Within ML-r²SCAN+rVV10 with HSE06 band edges, the Cr (110)/SrO (110) (rock salt type) interface is found to have an n-SBH of 0.9 eV.

Within ML-r²SCAN+rVV10 with HSE06 band edges, the Zn (0001)/HfO2 (001) (baddeleyite structure) interface is found to have an n-SBH of 1.3 eV.

the Cu (111)/SnO2 (100) (rutile type) interface was studied in ML-r²SCAN+rVV10 with HSE06 band edges, where its n-SBH equals -0.3 eV.

the CoAl (110)/YF3 (111) (β-YF3 type) interface was studied in ML-r²SCAN+rVV10 with HSE06 band edges, where its n-SBH equals 3.8 eV.